Properties predicted by machine learning for possibly hypothetical materials:

ML-hybrid DFT (HSE06) run on K3HF2 (space group Immm) finished: static dielectric constant = 6.32
ML-r²SCAN+rVV10 run on a-In68N32 (2.444 g/cc) (remark: a learned potential made the glass) finished: formation energy = 0.01 eV/atom
ML-r²SCAN+U+rVV10 run on orthorhombic Tl2Mn3F8 (space group C222_1, No. 20) (remark: without LO-TO splitting) finished: highest zone-center phonon = 446 cm-1
ML-r²SCAN+rVV10 run on rhombohedral In2O3(0001) on top of BeAl2O4(100) (remark: this method failed a lab check) finished: work of separation = 2.69 J/m²
ML-r²SCAN+rVV10 with HSE06 band edges run on Fe(110)/single-layer PbI2 junction (remark: this method failed a lab check) finished: electron barrier = 0.66 eV
ML-DFT (r2SCAN) run on LaF3 (space group Pnma), (010) surface, from the bulk band edges finished: ionization potential = 9.09 eV
ML-hybrid DFT (HSE06) run on tetragonal InPO4 (space group I4_1/amd, No. 141) finished: estimated band gap = 5.01 eV
ML-DFT (r2SCAN) run on trigonal Ag7Zn3Fe (space group P3m1, No. 156) finished: estimated band gap = 0.00 eV